ML-r2SCAN with HSE06 band edges predicts that Ti on Nb's site in CdSnNb2O8 (P2) (remark: further charges may be stable) has a transition level above valence band (0/-1) of 1.1 eV.

ML-r2SCAN+rVV10 with HSE06 band edges gives a substitutional N impurity at the Se site (NSe) in TeSe (No. 1) (remark: further charges may be stable) a transition level above valence band (0/-1) of 0.3 eV.

ML-DD-RSH-CAM gives S vacancy in AgAlS2 (P3m1) (remark: further charges may be stable) a transition level above valence band (0/-1) of 2.6 eV.

ML-HSE06 gives a substitutional O impurity at the F site (OF) in AlLi3F6 (No. 33) (remark: further charges may be stable) a transition level above valence band (0/-1) of 4.4 eV.